## Y2PtSb (P63/mmc)
ML-HSE06 results
predicted band gap: 0.00 eV

## Y3CoSi3 (C2/m)
ML-HSE06 results
predicted band gap: 0.00 eV

## Cs₁₆SnP₄Pb₅S₈ (Pca2₁)
ML-HSE06 results
predicted band gap: 1.55 eV

## La(NH₃)Br₃ (P1̄)
ML-HSE06 results
predicted band gap: 5.17 eV

## C₉H₁₀AgClO₂ (P2₁)
ML-HSE06 results
predicted band gap: 4.22 eV

## BiAsSe (C2/m)
ML-HSE06 results
predicted band gap: 0.00 eV

## CrSiAsO (Pmc2₁)
ML-HSE06 results
predicted band gap: 0.00 eV

## AlSi₂Th₂N (Cmc2₁)
ML-DD-RSH-CAM results
predicted band gap: 0.13 eV

## C₁₀H₈CoN₆O₄S₂ (P1̄)
ML-HSE06 results
predicted band gap: 2.92 eV

## HgSb₂ (C2/m)
ML-HSE06 results
predicted band gap: 0.00 eV

## ScSbTe3 (P-31m)
ML-GW (G0W0 from r2SCAN) results
predicted band gap: 1.15 eV

## LaPaO₄ (Fd3̄m)
ML-HSE06 results
predicted band gap: 4.66 eV

## SrBe₈As₂P₄ (I4̄m2)
ML-HSE06 results
predicted band gap: 1.02 eV

## CuNaNp₂O₈ (Pm)
ML-HSE06 results
predicted band gap: 2.18 eV

## ZnAs₂S₄ (C2)
ML-HSE06 results
predicted band gap: 2.37 eV

## Ba₂LuH₃O₂ (Cccm)
ML-HSE06 results
predicted band gap: 3.73 eV

## Ag3InCl2F6 (C2/m)
ML-HSE06 results
predicted band gap: 0.00 eV

## Mn2Te4MoAs2O15 (C2)
ML-HSE06 results
predicted band gap: 3.20 eV

## Rb₂Te₂O₅ (C2/c)
ML-HSE06 results
predicted band gap: 4.19 eV

## RbSnF3 (R-3)
ML-G0W0 with spin-orbit coupling results
predicted band gap: 6.45 eV

## Zn₄GeS₅ (I4)
ML-HSE06 results
predicted band gap: 2.64 eV

## Sr₄Ga₆CrO₁₆ (I4̄m2)
ML-HSE06 results
predicted band gap: 3.83 eV

## Ba₂P₂HfO₉ (P1̄)
ML-HSE06 results
predicted band gap: 6.77 eV

## Li₂Cd₂₀InTe₂₄Au (R3)
ML-HSE06 results
predicted band gap: 0.58 eV